Estimates for ideal, clean interfaces

Cu (001) bonded to LiNbO3 (11−20) (lithium niobate type) by ML-estimated r2SCAN+rVV10 (remark: this method failed a lab check: a work of adhesion's change between two substrates) → work of separation 0.91 J m⁻²
Fm-3m CrN(100) on P4/nmm AgLaOS(001) by ML-estimated r2SCAN+rVV10 → work of separation 1.34 J m⁻²